ML-r2SCAN meta-GGA gives Ta3Cu2Pt3 (P4/mmm) an estimated electronic band gap of 0.00 eV.
ML-r2SCAN meta-GGA predicts that NaSr2Ir6Te2 (R3m) has an estimated electronic band gap of 0.00 eV.
ML-TASK predicts that Mg5Ga6Te8As4 (P-3m1) has an estimated electronic band gap of 0.66 eV.
ML-r2SCAN+rVV10 gives LiTb2RuO6 (P21/c) (remark: 4f levels left out) an estimated electronic band gap of 1.31 eV.